Estimated by a model fitted to DFT

BAs [F-43m], Mn migration by the vacancy mechanism, zinc-blende, on B's site, paired with a vacancy of B, charge -3 | ML-r²SCAN | migration barrier 3.66 eV
zinc-blende ZnTe, tantalum diffusing interstitially, q = +3 | surrogate r²SCAN | migration barrier 1.55 eV
diamond-cubic germanium, silicon diffusing interstitially, q = -2 | ML-estimated r²SCAN | migration barrier 0.75 eV
zinc-blende gallium antimonide, V_Ga-mediated Ba_Ga diffusion, q = +2 | surrogate HSE06 | migration barrier 2.06 eV
rock-salt titanium carbide, V_C-mediated O_C diffusion | ML-predicted r²SCAN | migration barrier 3.66 eV
bixbyite yttrium oxide, copper diffusing interstitially, q = +2 | estimated HSE06 | migration barrier 1.34 eV
α-quartz silica, gallium diffusing interstitially, q = +3 | ML-r²SCAN | migration barrier 0.2 eV
wurtzite beryllium oxide, arsenic diffusing interstitially, q = 0 | surrogate r²SCAN | migration barrier 1.19 eV